Estimates, from a fitted model

Columns: ML-estimated Debye temperature θ_D [K]; ML-estimated enthalpy of formation from the elements [eV/atom]; ML-estimated polycrystalline shear modulus [GPa]; ML-estimated Young's modulus [GPa]; ML-estimated nanoindentation hardness [GPa]
PPd2In: 220 -0.55 35.7 100 3.62
MnSbPt0.62Au0.38: 190 -0.39 27.1 74 3.19
Si2.05Mo5P0.95: 450 -0.43 114 310 12.2
cerium osmium arsenide (CeOs2As2): 250 -0.59 64 170 5.7
TiB1.96Mn0.01: 1200 -1.1 262 574 26.9
Lu-Fe-Ni-Ga compound Lu0.87Fe0.0938Ni0.0029Ga0.3333: 220 -0.44 35.3 90 4.29
cubic CuRh2Se3.47Te0.53 (Fd-3m, No. 227): 190 -0.44 24.8 66 3.24
orthorhombic Sn-W compound SnW (Pnma, No. 62): 290 0.15 81 210 4.98
Cu-Co compound CuCo: 390 0.07 61 160 1.83
LaFeAsS: 300 -1.4 40.3 100 3.49
bismuth europium neodymium phosphide (Bi2EuNd3P15): 270 -0.69 30.1 74 3.95
Ni4Sb1.6Sn10.4: 240 -0.20 37.6 100 3.54
LaNi2Cu2C: 300 -0.21 46.2 130 5.0
Sc0.31Mo0.69B2: 880 -0.64 211 507 25.6
silver platinum gold telluride (Ag0.2Pt0.004Au0.096Te0.7): 170 -0.06 17.7 46 1.32
Y-Ti-W compound Y2TiW: 230 0.02 31.4 80 2.36
mercury selenide (Hg22Se3): 77 -0.05 7.0 19 0.491
tetragonal ClPb4Sb3O (I4/mcm, No. 140): 150 -0.49 16.7 42 1.33
Ti0.61Ru0.39: 440 -0.58 89 230 6.6
indium gallium telluride (In0.95Ga0.05Te): 160 -0.38 15.6 39 1.17
FeC3BrO3: 230 -0.75 9.8 24 2.74
manganese iron sulfide (Mn0.31Fe0.69S2): 500 -0.57 76 180 6.5
V-Pd-Sn compound VPd2Sn: 210 -0.41 36.1 100 2.89
LuSb2Ru: 230 -0.67 42.6 110 3.51